According to ML-r2SCAN meta-GGA, the (20-1) surface of Rb4Ti4Se5S5 (C2) has a DFT-r2SCAN adsorption energy of atomic oxygen of 0.9 eV. At the ML-r2SCAN+rVV10 level, YNiTe2 (P2/m) shows a formation energy from the elements of -1.0 eV per atom.